{"formula": "hexagonal Ag9Ba3In6Sc12Sn10", "sg": "No. 191", "xc": "ML-r2SCAN meta-GGA", "plasma energy ħω_p [eV]": 2.01}
{"formula": "cubic AuCr7", "sg": "No. 200", "xc": "ML-r2SCAN meta-GGA", "plasma energy ħω_p [eV]": 1.94}